Surrogate-model predictions

Task: estimate the ML-r²SCAN+rVV10 result for ScB12(100) (Fm-3m) grown on Sr3BiN(100) (Pm-3m) (remark: this method failed a lab check: work of separation).
Answer: interface separation energy 2 J/m²

Task: estimate the ML-r²SCAN+rVV10 result for Ba2MgWO6(111) (Fm-3m) grown on SiS2(100) (Ibam).
Answer: interface separation energy 0.3 J/m²

Task: estimate the ML-r²SCAN+rVV10 result for Pb(111) on top of RhSi(110) (remark: this method has passed no lab check, and failed one on pairs that react).
Answer: work of interfacial separation per unit area 1.3 J/m²

Task: estimate the ML-r²SCAN+rVV10 result for P63/mmc Tc(0001) on Pm-3m Sc3InN(111).
Answer: interface separation energy 4 J/m²

Q: What does ML-r²SCAN+rVV10 give for P63/mmc LiO(0001) on C2/c CaGa4O7(100)?
A: The interface separation energy is 1.3 J/m².

Q: What does ML-r²SCAN+rVV10 give for F-43m AlSb(110) on Fm-3m Cs2GeF6(110)?
A: The interface separation energy is 0.5 J/m².

Q: What does ML-r²SCAN+rVV10 give for I4/mmm Pt2Si(112) on P63/mmc Zn(0001)?
A: The interface separation energy is 2.2 J/m².

Task: estimate the ML-r²SCAN+rVV10 result for Pb(111) on top of IrO2(110) (remark: this method has passed no lab check, and failed one on pairs that react).
Answer: work of interfacial separation per unit area 1.8 J/m²

Task: estimate the ML-r²SCAN+rVV10 result for Fm-3m HfN(100) on I-42d MgGeAs2(110) (remark: this method failed a lab check: work of separation).
Answer: interface separation energy 1.6 J/m²

Task: estimate the ML-r²SCAN+rVV10 result for P21/m ZrTe3(001) on P4/nmm NaMgAs(001) (remark: this method failed a lab check: work of separation).
Answer: interface separation energy 0.4 J/m²

Q: What does ML-r²SCAN+rVV10 give for Tl(0001) on top of PdSi(111) (remark: this method has passed no lab check, and failed one on pairs that react)?
A: The work of interfacial separation per unit area is 1.4 J/m².

Q: What does ML-r²SCAN+rVV10 give for P42/mnm Ti2N(111) on Fm-3m Al(111)?
A: The interface separation energy is 3 J/m².

Q: What does ML-r²SCAN+rVV10 give for I4/mmm In(001) on Ccce AuSn4(110)?
A: The interface separation energy is 1 J/m².